PbP$_{2}$O$_{6}$ (space group Cmc2$_{1}$)
functional: ML-r2SCAN+rVV10
modulus of rigidity (G): 29 GPa

PdH/Cd$_{2}$SeTe(110) metal-semiconductor junction
functional: ML-r2SCAN
areal energy density of the interface: 0.2 J m⁻²

MgTe(11-20) contacted by Nb$_{3}$Te(110)
functional: ML-r2SCAN+rVV10 with HSE06 band edges
remark: this method failed a lab check
electron Schottky barrier: 1.1 eV

K2SrHo2UTe7 (space group P-1), (010) surface
functional: an ML model of the study of adsorption in HSE06+D4 (starting from r2SCAN+rVV10's structures)
E$_{ads}$(O) from HSE06+D4: 0.3 eV

Mg$_{6}$V$_{3}$Ga$_{4}$Co$_{3}$Ag$_{21}$ (space group C2)
functional: ML-r2SCAN
predicted band-gap energy: 0.0 eV

Pd(111)/NaCl(001) (rock salt type) interface
functional: ML-r2SCAN+rVV10 with HSE06 band edges
electron Schottky barrier: 3.2 eV

Sc$_{2}$CuS (scandium copper sulfide) (space group Cmcm), (131) face
functional: ML-r2SCAN
surface energy per unit area: 1.1 J m⁻²

non-crystalline Ta$_{21.4}$Y$_{7}$Nb$_{2.1}$O$_{69.4}$
functional: ML-r2SCAN+rVV10
remark: a learned potential made the glass
ρ: 7.1 g/cm³

Fm-3m TaN(100) on I4/mmm Ba2SnO4(001)
functional: ML-r2SCAN+rVV10 with HSE06 band edges
remark: this method failed a lab check
electron Schottky barrier: 0.2 eV

a-SiO$_{2}$/a-HfO$_{2}$ heterostructure with a ternary oxide interlayer of 50 cation% Mo and 50 cation% Sc
functional: ML-r2SCAN
remark: a learned potential made the glass; this method failed a lab check; the HfO2 is largely crystalline
ΔV$_{T}$: -0.16 V

Ba$_{2}$AuGe$_{3}$Sn$_{4}$ (space group P-4m2)
functional: ML-r2SCAN
modulus of rigidity (G): 16 GPa

non-crystalline Al$_{31.7}$Si$_{6.9}$O$_{61.4}$
functional: ML-r2SCAN
remark: a learned potential made the glass
energy of formation: -3.1 eV/atom

intermetallic Ti$_{15}$Al$_{8}$Ga$_{5}$Ag$_{4}$ (space group P4/mmm)
functional: ML-r2SCAN
predicted band-gap energy: 0.0 eV

BaHf(VO$_{4}$)$_{2}$ (space group C2/m), (Ba_Hf + Hf_Ba) defect complex, charge: 0
functional: ML-r2SCAN
E$_{f}$ (close antisite pair): 4.4 eV

AgCrTeCu$_{6}$ (space group Cc)
functional: ML-HSE06
predicted band-gap energy: 0.0 eV

Ti (space group P6$_{3}$/mmc), isolated Ni solute atom
functional: ML-r2SCAN
solution energy relative to the elemental solute: 0.3 eV